Surrogate-model predictions

crystal; method; remark; ideal work of separation [J/m²]
In (101)/B-ended CuAl2-structured Ta₂B (001) interface; estimated r2SCAN+rVV10; this method has passed no lab check, and failed one on pairs that react; 2.11
In(101) on Ti-ended Ti2GaC(0001) (211 MAX structure); estimated r2SCAN+rVV10; this method has passed no lab check, and failed one on pairs that react; 3.19
Cu₃VSe₄ (100) with a VN (100) overlayer; estimated r2SCAN+rVV10; this method failed a lab check: work of separation; 0.99
Sr₂PdO₃ (001) with a La₂Zr₂O₇ (110) overlayer; estimated r2SCAN+rVV10; -; 1.12
As (0001) with a TaSi₂ (0001) overlayer; estimated r2SCAN+rVV10; -; 1.3
Pbcn V2C(110) on I-42m Zr3GeO8(001); estimated r2SCAN+rVV10; this method failed a lab check: work of separation; 2.82
RbTbSe₂ (101̄4) with a SnF₃ (110) overlayer; estimated r2SCAN+rVV10; -; 0.58
Cr (111) with a Sb₂Te (0001) overlayer; estimated r2SCAN+rVV10; -; 2.46
PtSn (101̄1) with a Pt (100) overlayer; estimated r2SCAN+rVV10; -; 3.49
Cmce CoGe2(110) on Im-3m Na(110); estimated r2SCAN+rVV10; -; 1.4
V (110)/lithium niobate-structured LiNbO₃ (112̄0) interface; estimated r2SCAN+rVV10; this method failed a lab check: a work of adhesion's change between two substrates; 2.99
SrCaGe (100) with a Mo (110) overlayer; estimated r2SCAN+rVV10; this method failed a lab check: work of separation; 1.49